{"formula": "PrIn3Sn2S2O6", "sg": "Pbca", "xc": "ML-r²SCAN+rVV10", "conduction-band effective mass [mₑ]": 0.48}
{"formula": "K4Cd3(CO3)4(OH)2", "sg": "P21/c", "xc": "ML-r²SCAN+rVV10", "conduction-band effective mass [mₑ]": 0.60}
{"formula": "paraelectric PbBi2Nb2O9", "xc": "ML-r²SCAN+rVV10", "conduction-band effective mass [mₑ]": 0.51}
{"formula": "Ti3Br7Cl", "sg": "Cm, monoclinic", "xc": "ML-r²SCAN+U+rVV10", "conduction-band effective mass [mₑ]": 5.3}